Rough figures, taken from calculations and perturbed at random.

According to approximate HSE06, the segregation energy from bulk GaAs for the Be-on-Ga or Be-on-In substitutional defect at the interface of In<sub>0.25</sub>Ga<sub>0.75</sub>As on (001) GaAs (1.56 × 10¹⁴ atoms per square centimeter) equals -0.14 eV.
The approximate r2SCAN result for the solute segregation energy ΔE<sub>seg</sub> referenced to a bulk-like site in Ge of Be in place of Ge at the interface of GaAs on Ge(110) (1.46×10¹⁴ per cm²) is about -0.1 eV.
The approximate r2SCAN number for the segregation energy from bulk GaAs of O as an interstitial at the interface of GaAs on Ge(001) (1.55×10¹⁴ per cm²) (remark: a nearly equal site gives another shift) is -0.59 eV.
For B_Ge or B_Si at the interface between Si and the Si<sub>0.75</sub>Ge<sub>0.25</sub>(001) substrate (1.66 × 10¹⁴ atoms per square centimeter) (remark: the alloy is an ordered stand-in), the solute segregation energy ΔE<sub>seg</sub> referenced to a bulk-like site in Si at the approximate HSE06 level of theory is -0.1 eV.
Based on approximate r2SCAN, the segregation energy from bulk In<sub>0.5</sub>Al<sub>0.5</sub>As for an interfacial Mn impurity occupying the Al, Ga or In site in the In<sub>0.5</sub>Al<sub>0.5</sub>As-on-In<sub>0.5</sub>Ga<sub>0.5</sub>As(001) heterostructure (1.44 × 10¹⁴ atoms per square centimeter) is estimated at -0.08 eV.
At the approximate r2SCAN level, the segregation energy from bulk AlN for Sb_N at the AlN/GaN(0001) interface (0.71 × 10¹⁴ atoms per square centimeter) is about -1.80 eV.
Note on Se_As at the AlAs/GaAs(001) interface (0.78 × 10¹⁴ atoms per square centimeter): segregation energy from bulk GaAs with approximate r2SCAN is about -0.1 eV.
Our approximate r2SCAN estimate of the solute segregation energy ΔE<sub>seg</sub> referenced to a bulk-like site in Ge for As in place of Ge or Si at the interface of Si0.5Ge0.5 on Ge(001) (1.55×10¹⁴ per cm²) (remark: the alloy is an ordered stand-in) is -0.17 eV.
Turning to O as an interstitial at the interface of Si0.75Ge0.25 on Si(110) (1.19×10¹⁴ per cm²) (remark: the alloy is an ordered stand-in), the approximate HSE06 segregation energy from bulk Si<sub>0.75</sub>Ge<sub>0.25</sub> amounts to about -0.05 eV.
Property: segregation energy from bulk InP; system: the Sb-on-As or Sb-on-P substitutional defect at the interface of In<sub>0.5</sub>Al<sub>0.5</sub>As on (001) InP (1.43 × 10¹⁴ atoms per square centimeter); approximate HSE06 value: 0.01 eV.
Modelling P_Ge or P_Si at the Si<sub>0.5</sub>Ge<sub>0.5</sub>/Si(001) interface (0.84 × 10¹⁴ atoms per square centimeter) (remark: the alloy is an ordered stand-in) with approximate r2SCAN, one finds that the segregation energy from bulk Si<sub>0.5</sub>Ge<sub>0.5</sub> is -0.1 eV.
